Estimated by a model fitted to DFT

BAs, interstitial Be atoms with charge +2, zinc-blende; ML-HSE06; energy barrier for diffusion (excluding formation) 1.34 eV
SnO2 in P42/mnm, Cu_Sn-V_Sn pair in charge state -6, rutile; estimated r2SCAN; diffusion barrier 1.85 eV
SiO2 in P3221, migration of interstitial S, α-quartz, charge +1; estimated HSE06; migration barrier 0.82 eV
CaF2 in Fm-3m, Au(i)(+1), fluorite-type; ML-predicted r2SCAN; energy barrier for diffusion (excluding formation) 1.34 eV
In2O3, N interstitial carrying total charge -3, bixbyite; ML-r2SCAN; kinetic barrier to long-range diffusion 2.01 eV
ZrO2, vacancy-mediated Sn_Zr (V_Zr partner) in the -4 charge state, tetragonal; estimated r2SCAN; migration barrier 2.9 eV
hafnon, HfSiO4, Co(i) in charge state +3; ML-HSE06; activation energy for migration 1.08 eV
zinc-blende CdTe, mobile interstitial Sb [+1]; ML-r2SCAN; energy barrier for diffusion (excluding formation) 0.62 eV
zinc-blende GaAs, interstitial Co atom, q = 0; estimated r2SCAN; long-range migration barrier 0.34 eV
ZrSiO4 in I41/amd, As_int^-1, zircon-type; estimated r2SCAN; migration enthalpy 0.55 eV
LiTaO3 in R3c, Zr interstitial in charge state +4, rhombohedral; surrogate r2SCAN; migration barrier 3.32 eV
zinc-blende ZnS, Sb_i, q = -1; estimated r2SCAN; energy barrier for diffusion (excluding formation) 0.75 eV
SiC, Mo interstitial carrying total charge +2, 4H; ML-predicted r2SCAN; hopping barrier for long-range diffusion 2.98 eV
TiO2 in P42/mnm, Pd migration by the interstitial mechanism, rutile, charge +4; surrogate r2SCAN; migration barrier 1.73 eV
Y3Al5O12 in Ia-3d, Zr in interstitial configuration [+4], garnet; ML-r2SCAN; migration energy 1.73 eV
Si in Fd-3m, vacancy-mediated Ti diffusion, diamond-cubic, on Si's site, paired with a vacancy of Si, charge +2; ML-HSE06; energy barrier for diffusion (excluding formation) 1.86 eV
Al2O3 in C2/m, migration of interstitial Mn, θ-phase, charge +1; surrogate r2SCAN; energy barrier for diffusion (excluding formation) 0.37 eV
bixbyite Sc2O3, diffusing Cu interstitials in the +1 charge state; surrogate r2SCAN; migration barrier 0.78 eV
GaP in F-43m, Pd atom at an interstitial site in charge state +2, zinc-blende; surrogate r2SCAN; energy barrier for diffusion (excluding formation) 0.93 eV
ZnSe, Sn(i) with charge +2, zinc-blende; ML-estimated r2SCAN; migration energy 0.98 eV
InP in F-43m, Sr on the In site paired with a In vacancy, q = -4, zinc-blende; ML-predicted HSE06; energy barrier for diffusion (excluding formation) 1.98 eV
HfO2 in Pca21, Ni migration by the interstitial mechanism, polar orthorhombic, charge +1; ML-predicted HSE06; hopping barrier for long-range diffusion 1.74 eV
ZnO, Ge in interstitial configuration carrying total charge 0, wurtzite; ML-r2SCAN; diffusion barrier 0.84 eV
YOF in R-3m, vanadium migration by the interstitial mechanism, rhombohedral, charge +2; estimated HSE; migration barrier 2.1 eV
orthorhombic Si2N2O, diffusing Ag interstitials carrying total charge -1; surrogate HSE06; long-range migration barrier 0.54 eV
hexagonal La2O3, interstitially diffusing As in charge state +1; ML-HSE06; activation energy for migration 1.08 eV
Y2O3 in Ia-3, Hf migration by the interstitial mechanism, bixbyite, charge +2; surrogate r2SCAN; migration enthalpy 2.1 eV
diamond, O(i) in the +2 charge state; estimated r2SCAN; kinetic barrier to long-range diffusion 3.85 eV
Ge in Fd-3m, interstitial Sb diffusion, diamond-cubic, charge 0; ML-r2SCAN; migration barrier 0.6 eV
AlAs, N_As with a neighbouring V_As [-1], zinc-blende; surrogate HSE06; diffusion barrier 2.65 eV
rock-salt MgO, diffusing S interstitials, q = -2; estimated r2SCAN; migration barrier 1.86 eV
GaSb, Hf(Ga) diffusing via V(Ga) carrying total charge 0, zinc-blende; surrogate HSE06; migration enthalpy 1.93 eV